Surrogate-model predictions

Q: What does estimated HSE06 give for an extra N atom between lattice sites and Ti at a site normally held by Zn side by side in zinc-blende ZnS [F-43m]?
A: The neutral complex dissociation energy is 1.97 eV.

Q: What does ML-predicted HSE06 give for C on the O site next to Ga on the Mg site in B1 MgO?
A: The binding energy of the 0 complex is 1.58 eV.

Q: What does ML-predicted HSE06 give for Ga on Zn's site next to Se on O's site in wurtzite ZnO [P63mc]?
A: The binding energy (positive if they attract) (Fermi level at the conduction band's bottom) is -0.05 eV.

Q: What does surrogate HSE06 give for the F_As-S_As complex in ZB GaAs (remark: shallow levels aren't counted)?
A: The charge transition level (+3/+1) below the conduction band minimum is 1.02 eV.

Q: What does surrogate HSE06 give for a complex of a Ga atom occupying a F site and a Be_i interstitial in fluorite CaF2?
A: The binding energy (positive if they attract) (Fermi level at mid-gap) is 1.78 eV.

Task: estimate the ML-estimated HSE06 result for a single B atom replacing Hf in the first coordination shell of one Sr atom in place of a host Hf atom in monoclinic HfO2 [P21/c].
Answer: reaction energy gain for B_Hf(0) + Sr_Hf(0) → B_Hf–Sr_Hf(0) 2 eV

Task: estimate the estimated HSE06 result for the 1NN complex of a vacancy left by a missing O atom with the Se_O substitutional defect in β-Ga2O3.
Answer: association energy for Se_O(+4) + v_O(+2) → Se_O–v_O(+6) -1.7 eV

Q: What does ML-predicted HSE06 give for the 0 state of Ar_int in HfSiO4 [I41/amd] (zircon-type)?
A: The diffusion barrier is 0.22 eV.

Task: estimate the ML-predicted HSE06 result for one Fe atom in an interstitial position in the first coordination shell of Sc on the Si sublattice in 4H-SiC (remark: shallow levels aren't counted).
Answer: transition level above valence band (0/-1) 2.65 eV

Task: estimate the ML-HSE06 result for the F_i-Mn_i pair in Hf0.5Zr0.5O2 in hafnia's polar orthorhombic form, with Hf and Zr in alternate (001) planes (remark: shallow levels aren't counted).
Answer: transition level above valence band (+3/+2) 1.71 eV

Q: What does surrogate HSE06 give for the Ga_Zn substitutional defect next to interstitial H in crystalline InGaZnO4, with Ga and Zn ordered in rows?
A: The binding energy for E_F pinned at the valence band's top is -0.49 eV.

Q: What does estimated HSE06 give for a nearest-neighbor pair of tellurium at an oxygen site and germanium replacing a beryllium atom in wurtzite BeO?
A: The complex binding energy, Ge_Be(+2) + Te_O(+2) → Ge_Be–Te_O(+4) is -2.01 eV.

Task: estimate the ML-estimated r2SCAN result for interstitial Au in charge state +3 in bixbyite Y2O3.
Answer: long-range migration barrier 1.41 eV

Task: estimate the surrogate HSE06 result for one Ga atom in place of a host C atom adjacent to Be on the C sublattice in diamond.
Answer: binding energy when E_F lies at the valence band's top 4.82 eV

Task: estimate the ML-HSE06 result for As replacing an O atom next to Sn substituting for O in rutile SnO2 [P42/mnm].
Answer: binding energy (positive if they attract) (Fermi level at the valence band's top) -4.58 eV

Task: estimate the ML-r2SCAN result for diffusing S interstitials with charge 0 in Sc2O3 (bixbyite).
Answer: activation energy for migration 1.37 eV

Q: What does ML-estimated HSE06 give for the Al_Ge substitutional defect and one In atom in place of a host Ge atom on neighbouring sites in diamond-cubic Ge [Fd-3m] (remark: shallow levels aren't counted)?
A: The 0/-1 thermodynamic level (from VBM) is 0.15 eV.

Task: estimate the ML-HSE06 result for mobile interstitial Pd, q = +2 in SnO [P4/nmm] (tetragonal).
Answer: kinetic barrier to long-range diffusion 0.91 eV

Task: estimate the estimated HSE06 result for substitutional Be on the Al site with interstitial Ni as its nearest neighbour in wurtzite AlN [P63mc].
Answer: neutral binding energy 2.92 eV

Q: What does surrogate HSE06 give for the nearest-neighbour pair of the Fe_Al substitutional defect and the Ga_Al substitutional defect in zinc-blende AlAs?
A: The binding energy (attraction positive) for Fe_Al(0) + Ga_Al(0) → Fe_Al–Ga_Al(0) is 0.04 eV.

Task: estimate the ML-predicted HSE06 result for a magnesium atom occupying an indium site paired with interstitial nitrogen in bixbyite In2O3 (remark: shallow levels aren't counted).
Answer: ε(+1/0) measured down from the conduction band edge 0.7 eV

Task: estimate the ML-predicted HSE06 result for the C_O-Re_Zr complex in monoclinic ZrO2 (remark: shallow levels aren't counted).
Answer: +3/+1 charge-state transition energy above the VBM 2.34 eV

Q: What does ML-estimated HSE06 give for Ni substituting for Ge paired with Y in place of one Ge atom in α-quartz GeO2 (remark: shallow levels aren't counted)?
A: The +2/+1 level, VBM-referenced is 0.3 eV.

Task: estimate the estimated HSE06 result for the 1NN complex of Ga at a site normally held by Si with Zn at a site normally held by Si in α-quartz SiO2.
Answer: binding energy (positive if they attract) (Ga_Si(-1) + Zn_Si(0) → Ga_Si–Zn_Si(-1)) 0.87 eV